Machine-learning estimates, not calculations

Formula & Method & Remark & Work of separation [J/m²] \\
\hline
fcc Pb(100) on an orthorhombic K$_2$Se$_3$(010) substrate & ML-predicted r2SCAN+rVV10 & this method failed a lab check: work of separation & 0.5 \\
trigonal HfTe$_2$(0001) on a tetragonal ZnGeAs$_2$(110) substrate & ML-predicted r2SCAN+rVV10 & this method failed a lab check: work of separation & 0.2 \\
A15 Nb$_3$Te(111) on a trigonal Ni$_2$In$_3$(0001) substrate & ML-predicted r2SCAN+rVV10 & - & 3.4 \\
Pu2C3-type Y$_2$C$_3$(100) on a rock-salt NdS(100) substrate & ML-predicted r2SCAN+rVV10 & - & 1.3 \\
Immm Ti3B4(001) on P4/mbm Hf3Si2(100) & ML-predicted r2SCAN+rVV10 & - & 3.6 \\
cubic TiRu(100) on a rhombohedral CrCl$_3$(0001) substrate & ML-predicted r2SCAN+rVV10 & this method failed a lab check: work of separation & 1.1 \\
R-3m LiPb(11-20) on P63mc ZnO(10-10) & ML-predicted r2SCAN+rVV10 & this method failed a lab check: work of separation & 1.2 \\
Fm-3m NdSb(100) on P63/mmc Co(0001) & ML-predicted r2SCAN+rVV10 & - & 2.3 \\
orthorhombic Nb$_3$B$_4$(001) on a cubic TmAu(100) substrate & ML-predicted r2SCAN+rVV10 & - & 3.4 \\
cubic SrSe(100) on an orthorhombic Na$_2$PtO$_2$(010) substrate & ML-predicted r2SCAN+rVV10 & - & 0.7 \\
Fd-3m YPt2(110) on Cmcm TiSi2(021) & ML-predicted r2SCAN+rVV10 & - & 3.6 \\
CuPd(110) on top of W$_2$C(111) & ML-predicted r2SCAN+rVV10 & this method has passed no lab check, and failed one on pairs that react & 3.7 \\
tetragonal Y$_2$BiO$_2$(103) on a cubic MgPd(110) substrate & ML-predicted r2SCAN+rVV10 & - & 1.4 \\
cubic NbO(110) on a fcc Pd(100) substrate & ML-predicted r2SCAN+rVV10 & - & 2.9 \\
cubic Ca(110) on a monoclinic Pd$_5$B$_2$(100) substrate & ML-predicted r2SCAN+rVV10 & - & 2.6 \\
cubic HfW$_2$(100) on a B20 PdGa(100) substrate & ML-predicted r2SCAN+rVV10 & - & 3.7 \\
cubic ZrRh$_3$(111) on a hexagonal HfB$_2$(0001) substrate & ML-predicted r2SCAN+rVV10 & - & 5.6 \\
P63/mmc Ti(0001) on C2/c MgGeO3(110) & ML-predicted r2SCAN+rVV10 & this method failed a lab check: work of separation & 2.7 \\
hexagonal Co(0001) on a cubic PbS(111) substrate & ML-predicted r2SCAN+rVV10 & this method failed a lab check: work of separation & 0.7 \\
P63/mmc Ti(0001) on P4/mbm Hf3Ge2(100) & ML-predicted r2SCAN+rVV10 & - & 4 \\
Fm-3m K2PtCl6(111) on P-3m1 MgO2H2(0001) & ML-predicted r2SCAN+rVV10 & - & 0.4 \\
orthorhombic PtSi(100) on a trigonal Zr$_5$Te$_6$(10-10) substrate & ML-predicted r2SCAN+rVV10 & - & 1.8 \\
P63/mmc Ti3Al(10-10) on Fm-3m Au(111) & ML-predicted r2SCAN+rVV10 & - & 3.7 \\
Pm-3m NbIr3(110) on P63/mmc SrAgP(10-10) & ML-predicted r2SCAN+rVV10 & this method failed a lab check: work of separation & 2.4 \\
Ti(0001) on top of Mg-terminated MgB$_2$(0001) & ML-predicted r2SCAN+rVV10 & this method has passed no lab check, and failed one on pairs that react & 2.7 \\
Al$_3$Sc(111) on top of CoSi$_2$(110) & ML-predicted r2SCAN+rVV10 & this method has passed no lab check, and failed one on pairs that react & 2.8 \\
rock-salt NdS(100) on a cubic ScF$_3$(100) substrate & ML-predicted r2SCAN+rVV10 & this method failed a lab check: work of separation & 1 \\
zinc-blende ZnTe(110) on a hexagonal NaO(10-10) substrate & ML-predicted r2SCAN+rVV10 & - & 1.1 \\
Fd-3m LaRu2(111) on Cmc21 Si2N2O(110) & ML-predicted r2SCAN+rVV10 & this method failed a lab check: work of separation & 2.7 \\
orthorhombic ScSi(111) on a trigonal SrMg$_2$As$_2$(10-11) substrate & ML-predicted r2SCAN+rVV10 & this method failed a lab check: work of separation & 1 \\
cubic BaZrO$_3$(100) on a tetragonal TmOI(001) substrate & ML-predicted r2SCAN+rVV10 & - & 0.4 \\
P42/mnm V8N(110) on F-43m CdSe(100) & ML-predicted r2SCAN+rVV10 & this method failed a lab check: work of separation & 2.7 \\